Estimated by a model fitted to DFT

We ran ML-HSE06 on the complex formed by a P-for-Ga substitution and a Nb-for-Ga substitution in monoclinic gallium oxide (remark: shallow levels aren't counted) and found that its charge-state transition level (1+/0) referenced to the VBM is 3.76 eV.